Surrogate-model predictions for possibly hypothetical materials (not simulated directly):

an ML model of a dielectric-dependent hybrid + SOC run on PbHfO3/KNb0.5Sb0.5O3 heterojunction on a (001) LSAT substrate (remark: this method failed a lab check) finished: conduction band lineup (KNb0.5Sb0.5O3 measured from PbHfO3) = 0.48 eV
an ML model of a dielectric-dependent hybrid + SOC run on β-Al0.75In0.5Ga0.75O3/β-In2O3 heterojunction on a (010) β-Ga2O3 substrate (remark: this method failed a lab check) finished: conduction band lineup (β-In2O3 measured from β-Al0.75In0.5Ga0.75O3) = -1.45 eV
an ML model of a dielectric-dependent hybrid + SOC run on LaScO3/LaSc0.75Lu0.25O3 heterojunction on a (001) CaZr0.25Hf0.75O3 substrate (remark: this method failed a lab check) finished: conduction band lineup (LaSc0.75Lu0.25O3 measured from LaScO3) = 0.16 eV
an ML model of a dielectric-dependent hybrid + SOC run on β-Al1.25In0.5Ga0.25O3/β-Al1.25In0.25Ga0.5O3 on β-Al0.5In0.25Ga1.25O3(−201) (remark: this method failed a lab check) finished: conduction band lineup (β-Al1.25In0.25Ga0.5O3 measured from β-Al1.25In0.5Ga0.25O3) = 0.10 eV
an ML model of a dielectric-dependent hybrid + SOC run on CaSnO3/K0.5Ag0.5SbO3 heterojunction on a (001) PbZr0.75Ti0.25O3 substrate (remark: this method failed a lab check) finished: conduction band lineup (K0.5Ag0.5SbO3 measured from CaSnO3) = -2.36 eV
an ML model of a dielectric-dependent hybrid + SOC run on β-(Al0.625Ga0.375)2O3/β-(Al0.75In0.25)2O3 heterojunction on a (−201) β-AlIn0.5Ga0.5O3 substrate (remark: this method failed a lab check) finished: conduction band lineup (β-Al1.5In0.5O3 measured from β-Al1.25Ga0.75O3) = 0.05 eV
an ML model of a dielectric-dependent hybrid + SOC run on PbTi0.25Ge0.75O3/K0.5Ag0.5NbO3 heterojunction on a (001) Ba0.5Sr0.5TiO3 substrate (remark: this method failed a lab check) finished: conduction band lineup (K0.5Ag0.5NbO3 measured from PbTi0.25Ge0.75O3) = -0.44 eV
an ML model of a dielectric-dependent hybrid + SOC run on Ba0.5Sr0.5TiO3/CaSnO3 heterojunction on a (001) SrTiO3 substrate (remark: this method failed a lab check) finished: conduction band lineup (CaSnO3 measured from Ba0.5Sr0.5TiO3) = 0.77 eV
an ML model of a dielectric-dependent hybrid + SOC run on β-Al1.25In0.25Ga0.5O3/β-(Al0.75Ga0.25)2O3 heterojunction on a (010) β-Al0.5Ga1.5O3 substrate (remark: this method failed a lab check) finished: conduction band lineup (β-Al1.5Ga0.5O3 measured from β-Al1.25In0.25Ga0.5O3) = 0.79 eV
an ML model of a dielectric-dependent hybrid + SOC run on β-(Al0.375Ga0.625)2O3/β-Al0.5In0.25Ga1.25O3 heterojunction on a (001) β-Al1.25In0.25Ga0.5O3 substrate (remark: this method failed a lab check) finished: conduction band lineup (β-Al0.5In0.25Ga1.25O3 measured from β-Al0.75Ga1.25O3) = -0.49 eV
an ML model of a dielectric-dependent hybrid + SOC run on BaZr0.75Ti0.25O3/KTaO3 heterojunction on a (001) K0.5Ag0.5NbO3 substrate (remark: this method failed a lab check) finished: conduction band lineup (KTaO3 measured from BaZr0.75Ti0.25O3) = -0.55 eV
an ML model of a dielectric-dependent hybrid + SOC run on SrHfO3/Y0.5Bi0.5ScO3 heterojunction on a (001) La0.5Y0.5Al0.25Lu0.75O3 substrate (remark: this method failed a lab check) finished: conduction band lineup (Y0.5Bi0.5ScO3 measured from SrHfO3) = -0.88 eV
an ML model of a dielectric-dependent hybrid + SOC run on β-(In0.125Ga0.875)2O3/β-(Al0.375Ga0.625)2O3 heterojunction on a (−201) β-Al0.25Ga1.75O3 substrate (remark: this method failed a lab check) finished: conduction band lineup (β-Al0.75Ga1.25O3 measured from β-In0.25Ga1.75O3) = 0.66 eV
an ML model of a dielectric-dependent hybrid + SOC run on SrHf0.75Ti0.25O3/BaHf0.75Ti0.25O3 on LaInO3(001) (remark: this method failed a lab check) finished: conduction band lineup (BaHf0.75Ti0.25O3 measured from SrHf0.75Ti0.25O3) = -0.30 eV
an ML model of a dielectric-dependent hybrid + SOC run on β-Al0.75In0.5Ga0.75O3/β-Al0.75In0.25GaO3 heterojunction on a (010) β-Al0.25Ga1.75O3 substrate (remark: this method failed a lab check) finished: conduction band lineup (β-Al0.75In0.25GaO3 measured from β-Al0.75In0.5Ga0.75O3) = 0.59 eV
an ML model of a dielectric-dependent hybrid + SOC run on BaTiO3/LaAl0.5Sc0.5O3 on Sr0.5Pb0.5Hf0.5Sn0.5O3(001) (remark: this method failed a lab check) finished: conduction band lineup (LaAl0.5Sc0.5O3 measured from BaTiO3) = 2.72 eV